Surrogate-model predictions

1. 2H-tungsten disulphide (P63/mmc), (La(W)–Si(W)) defect complex: ML-HSE06 hybrid DFT complex binding energy (positive means attraction) for (La(W)-Si(W))[+1] from La(W)[+1] + Si(W)[0] 1.24 eV
2. hexagonal gallium(III) nitride, (Ag(Ga)–Li(Ga)) defect complex: surrogate HSE06 hybrid DFT complex binding energy (positive means attraction) for (Ag(Ga)-Li(Ga))[-1] from Ag(Ga)[0] + Li(Ga)[-1] 0.76 eV